Estimates for ideal, clean interfaces

We ran ML-predicted r2SCAN+rVV10 on the Mg(0001)/PbWO₄(001) interface (remark: this method failed a lab check: a work of adhesion's change between two substrates) and found that its ideal work of separation is 0.77 J/m². When the Cd(0001)/YB-terminated YB₂(112̄1) interface is calculated with ML-predicted r2SCAN+rVV10 (remark: this method has passed no lab check, and failed one on pairs that react), the ideal work of separation is 1.48 J/m². We ran ML-predicted r2SCAN+rVV10 on I4/mcm TiSb2(101) on P-4m2 HgCdTe2(112) [zincblende (110)] (remark: this method failed a lab check: work of separation) and found that its ideal work of separation is 0.81 J/m². When Pt₃Ge(211) with a SrPd₂(111) overlayer is calculated with ML-predicted r2SCAN+rVV10, the ideal work of separation is 2.79 J/m². We ran ML-predicted r2SCAN+rVV10 on the Tl(0001)/Ta₃N₅(110) interface (remark: this method failed its lab check) and found that its ideal work of separation is 0.83 J/m². When TbPO₄(110) with a TaB₂(101̄1) overlayer is calculated with ML-predicted r2SCAN+rVV10 (remark: this method failed a lab check: work of separation), the ideal work of separation is 0.85 J/m². We ran ML-predicted r2SCAN+rVV10 on P63/mmc Zr(0001) on P6/mmm SrAg5(11-21) and found that its ideal work of separation is 2.47 J/m². We ran ML-predicted r2SCAN+rVV10 on Pmmn Ag3Sn(100) on F-43m ZnTe(110) (remark: this method failed a lab check: work of separation) and found that its ideal work of separation is 0.74 J/m². We ran ML-predicted r2SCAN+rVV10 on Fm-3m Cu(111) on P-3m1 Ge2Sb2Te5(0001) (remark: this method failed a lab check: work of separation) and found that its ideal work of separation is 1.07 J/m². When Cmcm YSi(111) on Fm-3m CaTe(100) is calculated with ML-predicted r2SCAN+rVV10 (remark: this method failed a lab check: work of separation), the ideal work of separation is 0.84 J/m². When TiSe(101̄0) with a TiC(100) overlayer is calculated with ML-predicted r2SCAN+rVV10, the ideal work of separation is 0.98 J/m². We ran ML-predicted r2SCAN+rVV10 on ScPtSb(110) with a TaRu(101) overlayer (remark: this method failed a lab check: work of separation) and found that its ideal work of separation is 3.25 J/m². When PbS(110) with a Mo₃Si(110) overlayer is calculated with ML-predicted r2SCAN+rVV10 (remark: this method failed a lab check: work of separation), the ideal work of separation is 2.45 J/m². When Pnma PdGe(101) on Pm-3m RuAl(111) is calculated with ML-predicted r2SCAN+rVV10, the ideal work of separation is 4.17 J/m². When Fm-3m PtIn2(111) on Pm-3m Po(100) is calculated with ML-predicted r2SCAN+rVV10, the ideal work of separation is 0.99 J/m². We ran ML-predicted r2SCAN+rVV10 on P63/mcm Y5Ge3(0001) on P-3m1 SrMg2Sb2(0001) (remark: this method failed a lab check: work of separation) and found that its ideal work of separation is 2.05 J/m². We ran ML-predicted r2SCAN+rVV10 on Zn₂SnO₄(100) [spinel (110)] with a Cu(110) overlayer (remark: this method failed a lab check: work of separation) and found that its ideal work of separation is 1.8 J/m². When NiSi(001) with a Ni₃Si(110) overlayer is calculated with ML-predicted r2SCAN+rVV10, the ideal work of separation is 5.43 J/m². We ran ML-predicted r2SCAN+rVV10 on the Sn(100)/KTaO₃(110) interface (remark: this method failed a lab check: a work of adhesion's change between two substrates) and found that its ideal work of separation is 0.56 J/m². We ran ML-predicted r2SCAN+rVV10 on Ir₂P(110) with a SrPd₅(0001) overlayer and found that its ideal work of separation is 3.46 J/m². We ran ML-predicted r2SCAN+rVV10 on Fm-3m BaF2(110) on Cmc21 Rb2S3(100) and found that its ideal work of separation is 0.28 J/m². We ran ML-predicted r2SCAN+rVV10 on NbO(110) with a Ni(111) overlayer and found that its ideal work of separation is 2.02 J/m². When ZnTe(100) with a cubic TaN(100) overlayer is calculated with ML-predicted r2SCAN+rVV10 (remark: this method failed a lab check: work of separation), the ideal work of separation is 1.16 J/m². When Fm-3m Pd(100) on Pm-3m Pd3Sn(110) is calculated with ML-predicted r2SCAN+rVV10, the ideal work of separation is 3.37 J/m².